# Learned estimates of DFT results for known or invented materials (not calculations)

Calculations on GeOSe [P2_1/c] with ML-hybrid DFT (HSE06) yield an electronic part of the relative permittivity (εel) of 4.42.
Calculations on MgMoO6Ra2 [Fm-3m] with ML-DFT (r2SCAN) yield an ε_elec from r2SCAN of 4.61.
Calculations on Lu2O5Zn2 [P6_3/mmc] with ML-DFT (r2SCAN) yield an ε_elec from r2SCAN of 3.96.
Calculations on AgZn3InSe5 [C2221] with ML-DFT (r2SCAN) yield an ε_elec from r2SCAN of 7.10.
With ML-hybrid DFT (HSE06), we obtain for Al4CaO8Sr [Imm2] an electronic part of the relative permittivity (εel) of 2.76.
With ML-hybrid DFT (HSE06), we obtain for As2Co5Mn4O22Sr [P2_1/c] an electronic part of the relative permittivity (εel) of 6.04.
With ML-r2SCANh, we obtain for Ga4O12Ra3Rh2 [P2_1/m] an electronic part of the relative permittivity (εel) of 3.93.
Calculations on Ni2As2H10C20O11 [P-4m2] with ML-DFT (r2SCAN) yield an ε_elec from r2SCAN of 2.84.
With ML-r2SCAN and r2SCAN+rVV10, we obtain for Ga2In2SiTe4 [P-4] an electronic part of the relative permittivity (εel) of 10.4.
With ML-DFT (r2SCAN), we obtain for FrAsO3 [Cc] an electronic part of the relative permittivity (εel) of 2.63.
With ML-DFT (r2SCAN), we obtain for Ti2Be6SiPb2O14 [P-1] an electronic part of the relative permittivity (εel) of 4.04.
With ML-DFT (r2SCAN), we obtain for AlCdPS [R3m] an ε_elec from r2SCAN of 6.42.